an ML model of a dielectric-dependent hybrid with spin–orbit coupling predicts that an YGaO₃/CaSnO₃ heterostructure, (001) orientation, at the in-plane lattice constant of LaScO₃ (remark: this method failed a lab check) has a valence band lineup (YGaO₃ measured from CaSnO₃) of 0.69 eV.
ML-r²SCAN gives Cu₂GePd₁₄Pt₇ (#55) a rigidity modulus of 56 GPa.
ML-r²SCAN+rVV10 predicts that KCuUSe₃ (#63) has an estimated band gap of 0.44 eV.
ML-r²SCAN+rVV10 predicts that bilayer NiN₂ (remark: this method failed a lab check) has a separation energy per unit area of 0.398 J m⁻².
ML-r²SCAN+rVV10 gives Im-3m Fe(111) on Pnma YCrO3(001) (remark: this method failed a lab check) a work of separation per unit area of 2.22 J m⁻².
ML-r²SCAN predicts that a solid solution of bromine in copper at a temperature of 500 K has a free energy of grain boundary segregation of -1.15 eV.
ML-r²SCAN predicts that Ca₁₈Nb₄C₅N (#113) has an E_f of -0.18 eV per atom.
ML-r²SCAN gives Mg₂Zr₇C₃N₆ (#164) an E_f of -1.49 eV per atom.
an ML model of a dielectric-dependent hybrid with spin–orbit coupling gives a Ba₀.₅Ca₀.₅SnO₃/PbZrO₃ heterostructure, (001) orientation, at the in-plane lattice constant of La₀.₅Bi₀.₅In₀.₅Lu₀.₅O₃ (remark: this method failed a lab check) a conduction band lineup (PbZrO₃ measured from Ba₀.₅Ca₀.₅SnO₃) of 1.13 eV.
ML-r²SCAN gives S in Co at 600 K a free energy of grain boundary segregation of -1.05 eV.
ML-r²SCAN+rVV10 predicts that BaGa₂As₂ (#14) has an average electron effective mass of 0.54 mₑ.
ML-HSE06 predicts that Mg₂TiWO₆ (#1) has a high-frequency dielectric constant of 5.39.
ML-r²SCAN gives amorphous SiO₂/HfO₂ with a dipole layer of Te oxide (10.9×10¹⁴ cations/cm²) (remark: a learned potential made the glass; this method failed a lab check; the HfO2 is largely crystalline) a change in threshold voltage of -0.913 V.
ML-r²SCANh predicts that SrV₂Ga₂O₉ (#8) has an ε(0) of 11.1.
ML-RPBE predicts that the (100) face of Cu₂AuGe (#31) has a hydrogen adsorption energy calculated with the RPBE functional of 0.08 eV.
ML-r²SCAN with HSE06 band edges predicts that NiB on CdTe(001) (remark: this method failed a lab check) has a ΦBn of 0.39 eV.